Estimated by a model fitted to DFT

Task: estimate the ML-estimated r2SCAN+rVV10 result for P63mc ZnO(10-10) on Pnma Sr2Sn(100).
Answer: work of separation per unit area 1.52 J/m^2

Q: What does ML-estimated r2SCAN+rVV10 give for tetragonal HgI2(001) covered by hexagonal MoP(10-10) (remark: this method failed a lab check: work of separation)?
A: The work of separation per unit area is 0.39 J/m^2.

Task: estimate the ML-estimated r2SCAN+rVV10 result for α-CaF2(110) covered by β-Ta2N(10-10) (remark: this method failed a lab check: work of separation).
Answer: work of separation per unit area 1.2 J/m^2

Q: What does ML-estimated r2SCAN+rVV10 give for orthorhombic BaPdS2(110) covered by monoclinic Pt3Si(110) (remark: this method failed a lab check: work of separation)?
A: The work of separation per unit area is 1.2 J/m^2.

Q: What does ML-estimated r2SCAN+rVV10 give for trigonal Co2AlSi2(11-20) covered by hexagonal Mo2GaC(10-10)?
A: The work of separation per unit area is 2.15 J/m^2.

Q: What does ML-estimated r2SCAN+rVV10 give for P63/mmc Tc(10-11) on I4/mcm Zr2Ni(101)?
A: The work of separation per unit area is 4.9 J/m^2.

Q: What does ML-estimated r2SCAN+rVV10 give for tetragonal RbN3(001) covered by cubic ScPd3(100) (remark: this method failed a lab check: work of separation)?
A: The work of separation per unit area is 0.9 J/m^2.

Task: estimate the ML-estimated r2SCAN+rVV10 result for cubic CdS(110) covered by orthorhombic PrScO3(100).
Answer: work of separation per unit area 1.12 J/m^2

Q: What does ML-estimated r2SCAN+rVV10 give for α-BaCu2Se2(001) covered by MgCu2-type ScNi2(111) (remark: this method failed a lab check: work of separation)?
A: The work of separation per unit area is 3.01 J/m^2.

Q: What does ML-estimated r2SCAN+rVV10 give for body-centered cubic Na(110) covered by 3C-Ag(100)?
A: The work of separation per unit area is 1.2 J/m^2.

Task: estimate the ML-estimated r2SCAN+rVV10 result for chalcopyrite MgGeP2(001) covered by tetragonal TiAlN2(001) [rock salt (100)] (remark: this method failed a lab check: work of separation).
Answer: work of separation per unit area 1.77 J/m^2

Task: estimate the ML-estimated r2SCAN+rVV10 result for Pnma Ni2Si(100) on R-3m Tl2O(0001) (remark: this method failed a lab check: work of separation).
Answer: work of separation per unit area 1.28 J/m^2